Predictions of a model fitted to DFT for real and hypothetical materials.

When CoGaSe3 in Pnma is calculated with ML-r²SCAN, the phonon free energy Fph(200 K) is 11.2 meV atom⁻¹. When TaV3Se18 in P-1 is calculated with ML-r2SCAN+rVV10, the phonon free energy Fph(200 K) is 2.5 meV atom⁻¹. When SnLa2ZnS5 in I4/mcm is calculated with ML-r²SCAN, the phonon free energy Fph(200 K) is 3.7 meV atom⁻¹. We ran ML-r²SCAN on Mg5Zn2O7 in C2/m and found that its phonon free energy Fph(200 K) is 61.1 meV atom⁻¹. When PdGeS2 in P3m1 is calculated with ML-r2SCAN+rVV10, the phonon free energy Fph(200 K) is 13.8 meV atom⁻¹. When PoSbAsO6 in P-31c is calculated with ML-r2SCAN+U, the phonon free energy Fph(200 K) is 54.9 meV atom⁻¹. We ran ML-r²SCAN on CsThBS4 in Fmmm and found that its phonon free energy Fph(200 K) is 19.3 meV atom⁻¹. We ran ML-r2SCAN+U on GaCo2PtSO4F7 in C2/c and found that its phonon free energy Fph(200 K) is 55.1 meV atom⁻¹. We ran ML-r2SCAN+rVV10 on CuSn2F in C2221 and found that its phonon free energy Fph(200 K) is -6.2 meV atom⁻¹. When SrPbGaTaO6 in R3 is calculated with ML-r²SCAN, the phonon free energy Fph(200 K) is 41.2 meV atom⁻¹. We ran ML-r²SCAN on CsCuO2 in C2/m and found that its phonon free energy Fph(200 K) is 30.7 meV atom⁻¹. When K3ScCl6 in P21/c is calculated with ML-r2SCAN+rVV10, the phonon free energy Fph(200 K) is -4.2 meV atom⁻¹. We ran ML-r2SCAN+rVV10 on Ba3Al2Ga4Te12 in R-3 and found that its phonon free energy Fph(200 K) is -17.3 meV atom⁻¹. We ran ML-r²SCAN on K4Ge2Pd2O3F10 in I4/mmm and found that its phonon free energy Fph(200 K) is 33.8 meV atom⁻¹. When K3LiCr2O8 in C2/c is calculated with ML-r²SCAN, the phonon free energy Fph(200 K) is 47.8 meV atom⁻¹. We ran ML-r²SCAN on RbP2F7 in C2/c and found that its phonon free energy Fph(200 K) is 36.3 meV atom⁻¹. When Li3Zr4Nb12AgSb4 in P4/mcc is calculated with ML-r²SCAN, the phonon free energy Fph(200 K) is 10.8 meV atom⁻¹. When Mg2Ni3O8 in C2/m is calculated with ML-r2SCAN+U, the phonon free energy Fph(200 K) is 77.5 meV atom⁻¹. We ran ML-r²SCAN on PtTi9O20 in I-4 and found that its phonon free energy Fph(200 K) is 64.6 meV atom⁻¹. We ran ML-r²SCAN on CaPdTa2O7 in Imma and found that its phonon free energy Fph(200 K) is 52.9 meV atom⁻¹. When La3RhO6 in R-3 is calculated with ML-r²SCAN, the phonon free energy Fph(200 K) is 39.4 meV atom⁻¹. We ran ML-r²SCAN on PtZn in Pm-3m and found that its phonon free energy Fph(200 K) is -3.7 meV atom⁻¹. When Zn3GaAsO6 in R3m is calculated with ML-r²SCAN, the phonon free energy Fph(200 K) is 49.9 meV atom⁻¹. When La6Pt7Al16 in Fm-3m is calculated with ML-r²SCAN, the phonon free energy Fph(200 K) is 11.3 meV atom⁻¹.